# A fitted model's guesses for real and hypothetical materials (not first-principles results)

silver gallium telluride (110) [I-42d] with a titanium aluminide (110) [P4/mmm] overlayer by ML-r²SCAN+rVV10 => interface dipole -0.30 eV
germanium selenide (100) [Pnma] with a platinum digermanide (010) [Pnnm] overlayer by ML-r²SCAN+rVV10 => interface dipole 0.42 eV
CuBSe₂ (110) [I-42d] with a platinum tetrafluoride (110) [Fdd2] overlayer by ML-r²SCAN+rVV10 => interface dipole 3.41 eV
Fm-3m BaS(100) on P63/mmc InGaO3(0001), fit 2 by ML-r²SCAN+rVV10 => interface dipole -1.01 eV
magnesium silicon arsenide (101) [I-42d] with a MnIr (101) [P4/mmm] overlayer by ML-r²SCAN+rVV10 => interface dipole 0.63 eV
I4mm Pb2ZrTiO6(110) [perovskite (100)] on C2/m Ga2O3(100) by ML-r²SCAN+rVV10 => interface dipole -0.85 eV
silver sulfate (111) [Fddd] with an aluminum (110) [Fm-3m] overlayer, lattice match 4 by ML-r²SCAN+rVV10 => interface dipole 0.11 eV
tungsten disulfide (0001) [P6₃/mmc] with a PtSb (10-10) [P6₃/mmc] overlayer by ML-r²SCAN+rVV10 => interface dipole -0.05 eV